Q: What does ML-r2SCAN give for the AuLi$_{3}$O$_{2}$(221) surface (space group P4$_{2}$/mnm) (from the bulk band edges)?
A: The ionization energy is 4.40 eV.

Task: estimate the ML-r2SCAN result for the vanadyl arsenate(101) surface (space group Pnma) (from the bulk band edges).
Answer: ionization energy 8.51 eV